Output of a DFT surrogate (not simulated directly).

Within ML-r2SCAN and r2SCAN+rVV10, the sodium cerium copper telluride NaCeCuTe3 (P1) is found to have a static dielectric constant ε0 of 19.
Within ML-HSE, the potassium samarium molybdenum oxide KSmMo2O8 (I-4) is found to have a static dielectric constant ε0 of 11.
FeGd2PrCaO7 (Cmc21) was studied in ML-r2SCAN+U, with HSE06's ε∞, where its static dielectric constant ε0 equals 20.
Within ML-r2SCAN and r2SCAN+rVV10, Ca4La3YSb4Te4 (Cm) is found to have a static dielectric constant ε0 of 18.
Within ML-r2SCAN+U, with HSE06's ε∞, Sr2IrTeO6 (P21/c) is found to have a static dielectric constant ε0 of 20.
Within ML-r²SCAN, LiErSb4O12 (C2/c) is found to have a static dielectric constant ε0 of 12.
LaSc2As3Se6 (C2/m) was studied in ML-r2SCAN and r2SCAN+rVV10, where its static dielectric constant ε0 equals 29.
the titanium platinum silicide TiPtSi (F-43m) was studied in ML-r²SCAN, where its static dielectric constant ε0 equals 22.
Within ML-r²SCAN, Rb2UO4 (I4/mmm) is found to have a static dielectric constant ε0 of 11.
the samarium iron titanium oxide Sm2FeTiO6 (P1) was studied in ML-r2SCAN+U and HSE06, where its static dielectric constant ε0 equals 24.
Within ML-r²SCAN, MgSr2C6O6N6 (R-3) is found to have a static dielectric constant ε0 of 8.
the calcium aluminum tin fluoride CaAlSnF7 (P63cm) was studied in ML-r²SCAN, where its static dielectric constant ε0 equals 14.
Within ML-r2SCANh, the strontium gallium phosphide Sr3Ga2P4 (C2/c) is found to have a static dielectric constant ε0 of 16.
Ca9La2Ti12O36 (Cm) was studied in ML-r²SCAN, where its static dielectric constant ε0 equals 95.
Within ML-r2SCAN and r2SCAN+rVV10, Mg2TeS (C2/c) is found to have a static dielectric constant ε0 of 14.
Within ML-r2SCAN and r2SCAN+rVV10, the cobalt gallium sulfide CoGaS3 (P3121) is found to have a static dielectric constant ε0 of 11.
Within ML-r2SCAN+rVV10, VAl2Cd4Li5S12 (P2) is found to have a static dielectric constant ε0 of 9.
BiO4N (Pcca) was studied in ML-r2SCAN+U, where its static dielectric constant ε0 equals 32.
the barium tin phosphide BaSnP2 (C2/c) was studied in ML-r2SCAN and r2SCAN+rVV10, where its static dielectric constant ε0 equals 18.
Within ML-r²SCAN, LaSO2 (P-31m) is found to have a static dielectric constant ε0 of 13.
Gd3Ta3MoO14 (P21/m) was studied in ML-r2SCAN+rVV10, where its static dielectric constant ε0 equals 26.
Within ML-r²SCAN, Li3SbS4 (I-42m) is found to have a static dielectric constant ε0 of 7.
Within ML-r2SCAN+U and HSE06, the sodium cobalt bismuth oxide Na3Co2BiO6 (C2/m) is found to have a static dielectric constant ε0 of 12.
Within ML-r2SCAN and r2SCAN+rVV10, YI6N2H4SCl (Ima2) is found to have a static dielectric constant ε0 of 9.
Within ML-HSE, GeGa4WO13B2 (P1) is found to have a static dielectric constant ε0 of 9.
Within ML-r²SCAN, the radium magnesium tin oxide RaMg2Sn2O7 (I4/mmm) is found to have a static dielectric constant ε0 of 16.
Within ML-r²SCAN, the calcium cobalt tungsten oxide Ca2CoWO6 (P1) is found to have a static dielectric constant ε0 of 20.
the holmium chromium oxide Ho5Cr2O12 (P21/c) was studied in ML-r2SCAN+U and HSE06, where its static dielectric constant ε0 equals 19.
Within ML-r²SCAN, half-Heusler InLiSi is found to have a static dielectric constant ε0 of 21.
Mg3Se2Te (Immm) was studied in ML-r²SCAN, where its static dielectric constant ε0 equals 20.
the lanthanum tantalum oxide La11Ta3O24 (P1) was studied in ML-r²SCAN, where its static dielectric constant ε0 equals 24.
Within ML-r2SCAN and r2SCAN+rVV10, I2PCl2 (C2/m) is found to have a static dielectric constant ε0 of 7.